These calculated values have been blurred a little, so none is exact

1. w-AlN, interstitial hydrogen beside a missing nitrogen atom: approximate HSE06 (remark: at or just beyond a band edge in HSE06) -2/-3 charge-state transition energy above the VBM 6.15 eV
2. α-quartz SiO2, Ga replacing a Si atom: approximate HSE06 E(+1/0) − E_VBM 0.27 eV
3. A-La2O3, Hf at a site normally held by La with F on the O sublattice as its nearest neighbour: approximate HSE06 ε(-1/-2) referenced to the valence band edge 4.82 eV
4. monoclinic Ga2O3, S on O's site next to S on O's site: approximate HSE06 (remark: S_O–S_O(+4) may not be converged; the host may rearrange around S_O–S_O(+4)) thermodynamic +4/+2 level above the valence band 0.9 eV
5. monoclinic HfO2 (P21/c), single H interstitial with the Ta_Hf substitutional defect as its nearest neighbour: approximate HSE06 position of the -1/-2 level above the VBM 5.18 eV
6. HfZrO4 (Pc), La_Zr-W_Hf complex, an ordered alloy: approximate HSE06 (remark: some electrons of La_Zr–W_Hf(-4) may be the host's own) transition level for -3/-4 relative to the VBM 4.74 eV
7. β-Si3N4, vacancy on the N site beside Ti replacing a Si atom: approximate HSE06 (-2/-3) level measured from the valence band maximum 5.9 eV
8. monoclinic ZrO2, Cl on O's site next to Ge on Zr's site: approximate HSE06 (remark: Cl_O–Ge_Zr(+5) may not be converged; the host may rearrange around Cl_O–Ge_Zr(+5)) thermodynamic +5/+1 level above the valence band 0.7 eV
9. hexagonal BN, nearest-neighbor pair of a missing nitrogen atom and silicon in place of one boron atom: approximate HSE06 (remark: Si_B–v_N(0) has rearranged away from the named sites) transition level above valence band (0/-1) 4.66 eV
10. hafnon, HfSiO4, Hf vacancy: approximate HSE06 (remark: v_Hf(-4) may not be converged) ε(-2/-4) above the valence band maximum 1.85 eV
11. rutile GeO2 (P42/mnm), vacancy on the Ge site: approximate HSE06 (remark: v_Ge(-4) may not be converged; v_Ge can rearrange into a lower defect) transition level above valence band (-3/-4) 2.11 eV
12. wurtzite GaN (P63mc), Fe occupying one Ga site paired with the N monovacancy at nearest-neighbour distance: approximate HSE06 thermodynamic charge transition level (0/-1) from the valence band 2.6 eV